Machine-learning estimates, not calculations

ML-predicted r²SCAN+rVV10 run on dititanium nitride (110) (anti-rutile type)–cerium (001) interface (remark: this method has passed no lab check, and failed one on pairs that react) finished: separation work = 2.8 J/m^2
ML-predicted r²SCAN+rVV10 run on platinum digermanide (010) deposited on platinum manganese (110) finished: ideal work of separation (W_sep) = 2.7 J/m^2
ML-predicted r²SCAN+rVV10 run on YPt2 (111) deposited on iridium (110) finished: ideal work of separation (W_sep) = 4.8 J/m^2
ML-predicted r²SCAN+rVV10 run on MgPd (110) deposited on Nb3S4 (10-10) finished: ideal work of separation (W_sep) = 1.5 J/m^2
ML-predicted r²SCAN+rVV10 run on P-6m2 WC(10-11) on Fm-3m ScSb(100) finished: ideal work of separation (W_sep) = 2.3 J/m^2
ML-predicted r²SCAN+rVV10 run on HgCdTe2 (100) [zincblende (110)] deposited on RbHoSe2 (10-14) finished: ideal work of separation (W_sep) = 0.4 J/m^2
ML-predicted r²SCAN+rVV10 run on lanthanum dihydride (111) deposited on Nb3S4 (10-10) finished: ideal work of separation (W_sep) = 1.8 J/m^2
ML-predicted r²SCAN+rVV10 run on SiGe (110) deposited on tetragonal barium titanate (100) finished: ideal work of separation (W_sep) = 1.1 J/m^2
ML-predicted r²SCAN+rVV10 run on TiRe (100) deposited on indium (101) finished: ideal work of separation (W_sep) = 3.4 J/m^2
ML-predicted r²SCAN+rVV10 run on chromium aluminum carbide (0001) deposited on aluminum nitride (11-20) (remark: this method failed a lab check: work of separation) finished: ideal work of separation (W_sep) = 2.8 J/m^2
ML-predicted r²SCAN+rVV10 run on copper antimony disulfide (001) deposited on Ge4As2Te7 (0001) finished: ideal work of separation (W_sep) = 0.4 J/m^2
ML-predicted r²SCAN+rVV10 run on zinc chromite (100) deposited on barium stannate (100) finished: ideal work of separation (W_sep) = 2 J/m^2